Every entry in this file is a machine-learned estimate of what the listed functional would return, not a calculated or measured result. Some random noise has been added.

When the Ba(110)/CuAl2-structured Ta$_2$Si(112) interface with B at 7.6 atoms per nm² (remark: not checked against measurements) is treated with ML-estimated r2SCAN meta-GGA, the relaxed work of adhesion is about 2.21 J/m².
The predicted segregation energy (best interface site versus semiconductor bulk, negative values favour pile-up) for the Er$_2$Pt/SiGe(110) heterointerface hosting Zn at a site normally held by Si (remark: an idealized interface), using ML-estimated r2SCAN meta-GGA, is -1.1 eV.
Modelling a defect pair of a zirconium interstitial and vanadium replacing tungsten in 2H-WSe2 with ML-estimated HSE06 hybrid DFT, one finds that the binding energy (positive if they attract) (between neutral defects) is 1.69 eV.
Note on the sodium-tantalum pair (Na_Zn–Taᵢ) in cubic zinc selenide: binding energy (positive if they attract) (between neutral defects) with ML-estimated HSE06 hybrid DFT is 2.8 eV.
At the ML-estimated HSE06 hybrid DFT level, the pair binding energy (> 0 is attractive) for neutral pair from neutral constituents for a P_F-Bi_F pair in cubic calcium fluoride is 2.89 eV.
The total vacancy-dopant binding energy that ML-estimated HSE06 hybrid DFT assigns to the vacancy-centred Ge3TeV cluster in Si (remark: all defects neutral) is about 4.1 eV.
Note that the ML-estimated r2SCAN meta-GGA minimum segregation energy (interface minus semiconductor interior, at the most favourable site) for one Au atom in an interstitial position at the buried interface of La$_2$O$_3$-covered Si(100) (remark: an idealized interface; a learned potential made the glass) is -0.8 eV.
We consider interstitial vanadium paired with interstitial Mn in diamond cubic Si, for which the ML-estimated HSE06 hybrid DFT binding energy (isolated defects minus complex) for neutral defects is about 1.4 eV.
Our ML-estimated r2SCAN meta-GGA estimate of the segregation energy (best interface site versus semiconductor bulk, negative values favour pile-up) for W at an interstitial site at the Re (hcp)/Si(110) interface (remark: an idealized interface) is about -2.3 eV.
With the ML-estimated HSE06 hybrid DFT functional, the E_b (positive means attraction) for neutral pair from neutral constituents for a substitutional In impurity at the Si site next to Ti in an interstitial position in 3C-SiC (F-43m, cubic) works out to about 2.51 eV.
For a film of Pt(111) on B-terminated rhenium diboride-structured ReB$_2$(0001) with 7.9e14 F atoms per square centimetre at the interface (remark: not checked against measurements), the relaxed separation work at the ML-estimated r2SCAN meta-GGA level of theory is about 0.5 J/m².
The work of separation that ML-estimated r2SCAN+rVV10 assigns to N-terminated TaN(0001) (tungsten carbide type) coated with In(101), with 10.5 atoms/nm² of Al at the boundary (remark: this method has passed no lab check, and failed one on pairs that react) is 2.10 J/m².
The short answer is that the ML-estimated r2SCAN meta-GGA work of adhesion (energy per area to part the interface into relaxed surfaces, leaving the impurity where the energy is lower) for Pt(001) in contact with O-terminated delafossite-structured PdCoO$_2$(0001) across an interface containing a sheet density of 8.5e14 H atoms per cm² (remark: not checked against measurements) is 0.5 J/m².
